Estimates, from a fitted model

Each compound, then its ML-estimated elastic constant C13 [GPa]
TiN₀.₀₉₈₅B₁.₈₇₁₅ 99
CrGe₂ 59
PbSnS₄ 22.1
N₁₄C₁₁ 13.3
cobaltic oxide 167
Ta₅GeC₂ 170
Al0.65Y0.35N 106
Mn₀.₉₈Mg₀.₀₁Ca₀.₀₁C₀.₉Si₀.₁O₃ 77
tetragonal strontium trisulfide (P-42₁m, tetragonal) 20.2
GaN₀.₉₇O₀.₀₃ 103
ScNi₂Ge₂C 100
RbCaCAg₂O₄ 35.8
GeB₂ 65
BiB₂O₅ 54
PtPr2 50
Sc₀.₅Al₀.₅N 122